Ag<sub>2</sub>PtHf<sub>3</sub> [P4/mmm], (213) slab / ML-r2SCAN / electron work function 3.9 eV
AuAgGa<sub>2</sub>Zr<sub>2</sub> [P-62m], neutral gallium monovacancy, Ga-rich limit / ML-r2SCAN / E<sub>f</sub> 2.0 eV
TiCa<sub>6</sub>Se<sub>8</sub> [Fm-3m] / ML-r2SCAN+rVV10 / m<sub>e</sub>* 2.2 mₑ
ZrY<sub>2</sub>GeTe<sub>6</sub> [P2] / ML-r2SCAN+rVV10 / shear modulus 21 GPa
OsBiO<sub>4</sub> [Cmcm], bismuth antisite on the osmium site, under the most favorable growth conditions for the defect / ML-r2SCAN with HSE06 band edges (remark: further charges may be stable) / E<sub>form</sub> (E<sub>F</sub> at midgap) 2.3 eV
Cu(C<sub>4</sub>H<sub>4</sub>N<sub>2</sub>)(SCN) [P2<sub>1</sub>], antimony dopant on a nitrogen site / ML-DD-RSH-CAM (remark: further charges may be stable) / ε(0/+1) − E<sub>v</sub> 0.9 eV
Ru<sub>2</sub>Dy<sub>2</sub>S<sub>7</sub> [Fd-3m] / ML-PBEsol+U (remark: without LO-TO splitting) / highest phonon wavenumber at q = 0 (without LO–TO splitting) 402 cm-1
largely disordered Zr3Os on amorphous HfSiO4 / ML-r2SCAN (remark: a learned potential made the glass; this method failed a lab check) / EWF 3.9 eV